Estimates for ideal, clean interfaces

{"formula": "TiTe2 (0001) [P-3m1]/AlB2 (0001) [P6/mmm] interface", "xc": "estimated r2SCAN+rVV10", "interfacial work of separation [J m-2]": 0.59}
{"formula": "P6222 TaGe2(10-10) on P-4m2 InGaP2(112) [zincblende (110)]", "xc": "estimated r2SCAN+rVV10", "remark": "this method failed a lab check: work of separation", "interfacial work of separation [J m-2]": 1.61}
{"formula": "Pnma MoGe2(101) on P42/n Zr3Si(100)", "xc": "estimated r2SCAN+rVV10", "interfacial work of separation [J m-2]": 3.69}
{"formula": "FeGa3 (101) [P42/mnm]/CdZnTe2 (100) [P-4m2] [zincblende (110)] interface", "xc": "estimated r2SCAN+rVV10", "interfacial work of separation [J m-2]": 1.22}
{"formula": "YSi (010) (CrB structure)/Cd (0001) interface", "xc": "estimated r2SCAN+rVV10", "remark": "this method has passed no lab check, and failed one on pairs that react", "interfacial work of separation [J m-2]": 1.54}
{"formula": "Pmmn Cu3Ge(001) on Fm-3m MgO(100)", "xc": "estimated r2SCAN+rVV10", "remark": "this method failed a lab check: work of separation", "interfacial work of separation [J m-2]": 0.72}
{"formula": "FePt (100) [P4/mmm]/Y4C5 (110) [Pbam] interface", "xc": "estimated r2SCAN+rVV10", "interfacial work of separation [J m-2]": 2.98}
{"formula": "Cr5B3 (001) [I4/mcm]/ZrIr3 (100) [Pm-3m] interface", "xc": "estimated r2SCAN+rVV10", "interfacial work of separation [J m-2]": 6.76}
{"formula": "Hf5Ge3 (10-11) [P63/mcm]/GeSe (100) [Pnma] interface", "xc": "estimated r2SCAN+rVV10", "remark": "this method failed a lab check: work of separation", "interfacial work of separation [J m-2]": 2.16}
{"formula": "ZrO2 (001) (baddeleyite structure)/TiN (001) interface", "xc": "estimated r2SCAN+rVV10", "remark": "this method failed a lab check: a work of adhesion's change between two substrates", "interfacial work of separation [J m-2]": 1.09}
{"formula": "Ba4Ta2O9 (0001) [P63/m]/Mg2GeO4 (111) [Fd-3m] interface", "xc": "estimated r2SCAN+rVV10", "interfacial work of separation [J m-2]": 0.93}
{"formula": "LuPd (110) [Pm-3m]/DyCl3 (010) [Cmcm] interface", "xc": "estimated r2SCAN+rVV10", "remark": "this method failed a lab check: work of separation", "interfacial work of separation [J m-2]": 0.99}